Within ML-r2SCAN+rVV10, a (1 1 1)-oriented ScBeZnMgNaSe₅ surface (P1) is found to have an ionization potential of 5.46 eV.
a (0 1 0)-oriented BePbGeO₄ surface (Cm) was studied in ML-r2SCAN+rVV10, where its ionization potential equals 6.69 eV.
Within ML-r2SCAN+rVV10, a (1 1 1)-oriented LaBaTe₂AsS₂ surface (Pbcm) is found to have an ionization potential of 4.68 eV.
Within ML-r2SCAN+rVV10, a (011̄2)-oriented InNaTe₂ surface (R3̄m) is found to have an ionization potential of 5.45 eV.
a (0 1 0)-oriented wurtz-kesterite SnZnLi₂S₄ surface was studied in ML-r2SCAN+rVV10, where its ionization potential equals 6.49 eV.
The (130) surface of CsCuScO3 (Cmcm) was studied in ML-DFT-r2SCAN, where its ionization potential equals 3.53 eV.
The (110) surface of C4H4O2N2 (P-1) was studied in ML-DFT-r2SCAN, where its ionization potential equals 6.17 eV.
a (112̄0)-oriented SrNa₄I₆ surface (R3̄c) was studied in ML-r2SCAN+rVV10, where its ionization potential equals 6.22 eV.
Within ML-DFT-r2SCAN, a (2 1 1)-oriented TaTh₂GaO₈ surface (P1̄) is found to have an ionization potential of 6.70 eV.
Within ML-DFT-r2SCAN, a (1 0 0)-oriented TaZrInN₄ surface (Pnma) is found to have an ionization potential of 5.34 eV.
Within ML-DFT-r2SCAN, the (0001) surface of Sr2Ca(NH2)6 (R-3) is found to have an ionization potential of 4.34 eV.
Within ML-DFT-r2SCAN, a (1 1 0)-oriented BaLi₂GeSeS₃ surface (Cm) is found to have an ionization potential of 5.09 eV.
a (0 1 0)-oriented Tl₃AsS₄ fangite surface was studied in ML-DFT-r2SCAN, where its ionization potential equals 5.23 eV.
The (110) surface of NaLi2Sb (Fm-3m) was studied in ML-DFT-r2SCAN, where its ionization potential equals 3.63 eV.
Within ML-r2SCAN+U, a (101̄2)-oriented Fe₆Ba₂O₁₁ surface (P6̄) is found to have an ionization potential of 4.64 eV.
The (010) surface of CaEuCdF6 (Cc) was studied in ML-r2SCAN+rVV10, where its ionization potential equals 3.17 eV.